Machine-learning estimates, not calculations

Crystal, Space group, System, Theory, Remark, Result
GaN, -, complex of a lanthanum dopant on a gallium site and a zinc dopant on a gallium site, ML-HSE06 hybrid DFT, -, association energy (isolated defects minus complex) for La_Ga⁰ + Zn_Ga⁰ → (La_Ga–Zn_Ga)⁰ 0.56 eV
garnet Y3Al5O12, #230, "S_i diffusion, neutral", ML-r2SCAN meta-GGA, -, migration barrier 0.85 eV
bixbyite Y2O3, #206, "migration of the Se_O–V_O pair, +2 charge state", estimated r2SCAN meta-GGA, -, migration barrier 2.11 eV
TiN, -, migration of the Nb_N–V_N pair, ML-predicted r2SCAN meta-GGA, -, migration barrier 3.85 eV
monoclinic HfO2, -, complex of an aluminum dopant on a hafnium site and a molybdenum dopant on a hafnium site, surrogate HSE06 hybrid DFT, shallow levels aren't counted, (0/+1) thermodynamic transition level below the conduction band edge 2.76 eV
4H-SiC, -, complex of interstitial chromium and interstitial nitrogen, ML-estimated HSE06 hybrid DFT, shallow levels aren't counted, (−1/0) thermodynamic transition level above the valence band edge 3.03 eV
diamond-cubic Ge, Fd-3m, Ca on Ge's site next to Zn on Ge's site, ML-HSE06 hybrid DFT, shallow levels aren't counted, (−1/0) thermodynamic transition level above the valence band edge 0.09 eV
Si, -, complex of substitutional palladium and interstitial chlorine, ML-estimated HSE06 hybrid DFT, -, association energy (isolated defects minus complex) for Fermi level at the conduction band minimum 1.34 eV
HfSiO4, I41/amd, Cd on Si's site next to Ti on Hf's site, ML-estimated HSE06 hybrid DFT, -, association energy (isolated defects minus complex) for Cd_Si⁻² + Ti_Hf⁰ → (Cd_Si–Ti_Hf)⁻² 0.58 eV
anatase TiO2, #141, "migration of the Zn_Ti–V_Ti pair, -4 charge state", ML-r2SCAN meta-GGA, -, migration barrier 2.33 eV
m-ZrO2, -, complex of a carbon dopant on an oxygen site and interstitial chlorine, ML-estimated HSE06 hybrid DFT, shallow levels aren't counted, (+5/+6) thermodynamic transition level above the valence band edge 1.77 eV
θ-Al2O3, #12, "As_i diffusion, +3 charge state", ML-estimated HSE06 hybrid DFT, -, migration barrier 1.16 eV
c-BAs, -, complex of a sulfur dopant on an arsenic site and interstitial sodium, estimated HSE06 hybrid DFT, shallow levels aren't counted, (0/+2) thermodynamic transition level below the conduction band edge 0.8 eV
beta-Si3N4, -, complex of a beryllium dopant on a silicon site and a carbon dopant on a silicon site, surrogate HSE06 hybrid DFT, -, association energy (isolated defects minus complex) for Be_Si⁰ + C_Si⁺¹ → (Be_Si–C_Si)⁺¹ 1.35 eV
ZnTe, F-43m, "Pd migration by the interstitial mechanism, zinc-blende, charge +1", ML-predicted r2SCAN meta-GGA, -, migration barrier 0.26 eV
molybdenite (MoS2), #194, complex of a phosphorus dopant on a sulfur site and interstitial sodium, ML-estimated HSE06 hybrid DFT, -, association energy (isolated defects minus complex) for P_S⁻¹ + Na_i⁺¹ → (P_S–Na_i)⁰ 0.55 eV